Calculated results with some random noise added

crystal	case	functional	remark	fixed-charge binding energy (q = 0) [eV]
zircon (ZrSiO4)	complex of a vacant silicon site and interstitial hydrogen	approximate HSE06	the host may rearrange around v_Si–H_i(0); the host may rearrange around v_Si(-1); v_Si can rearrange into a lower defect	2.52